These calculated values have been blurred a little, so none is exact

3C-carborundum (No. 216), V_C-V_C; approximate DFT-HSE06; binding energy (positive if they attract) (v_C(+1) + v_C(+1) → v_C–v_C(+2)) 1.62 eV
bixbyite diindium trioxide (No. 206), Ga_In-H_i; approximate DFT-HSE06; binding energy (positive if they attract) (between neutral defects) 0.59 eV
wurtzite AlN (P63mc), Hf on Al's site next to a vacancy of N; approximate DFT-HSE06; binding energy (positive if they attract) (between neutral defects) 2.67 eV
monoclinic hafnium(IV) oxide, Lu_Hf-Sc_Hf; approximate DFT-HSE06; binding energy (positive if they attract) (Lu_Hf(0) + Sc_Hf(0) → Lu_Hf–Sc_Hf(0)) 0.44 eV